Neural-network predictions

When intermetallic Ba8Cu2Ag (101) (space group P21) is calculated with ML-DFT-r2SCAN, the work function φ is 2.3 eV.
When the gadolinium indium fluoride GdInF4 (space group P3m1) is calculated with ML-DFT-r2SCAN, the predicted E_gap is 2.8 eV.